Q: What does ML-DFT (r2SCAN) give for the (110) surface plane of antiperovskite Co3PdN?
A: The work function Φ is 4.41 eV.

Task: estimate the ML-DFT (r2SCAN) result for the (111) surface plane of SnAu2Sc (space group P4/mmm, #123).
Answer: work function Φ 4.26 eV

Task: estimate the ML-DFT (LDA) result for the (11-22) surface of Nb5N2 (space group P312).
Answer: work function Φ 3.83 eV

Q: What does ML-DFT (r2SCAN) give for the (210) surface plane of GaIrMnCr (space group F-43m, #216)?
A: The work function Φ is 4.23 eV.